# Machine-learning estimates for known or invented materials (not calculations)

[ML-r2SCAN] Ba2Pd3O8 in C2/m, at T = 300 K: isotopically pure lattice thermal conductivity = 8.5 W/(m K)
[ML-r2SCAN] TbHf2Ta2W2C7 in P-62m: shear modulus = 195 GPa
[ML-r2SCAN with HSE06 band edges] Cr3Ga contact on AlN (000-1) (remark: this method failed a lab check): electron barrier = 2.72 eV
[an ML model of a dielectric-dependent hybrid+SOC] PbTiO3/BaSnO3 heterojunction, coherently strained to (001)-oriented GdScO3 (remark: this method failed a lab check): electron barrier from the first layer into the second = -0.43 eV
[ML-r2SCAN] Ba7SrCa3AgPt(013) surface in Amm2: work function = 2.44 eV
[ML-r2SCAN] ScB12 contact on InAlAs2 (110): interface energy = 1.67 J/m²
[ML-HSE06] Tl2TcF2Cl4 in C2/m: estimated band gap = 3.04 eV
[ML-HSE06] BaHfSi3O9 in P-6c2: estimated band gap = 6.50 eV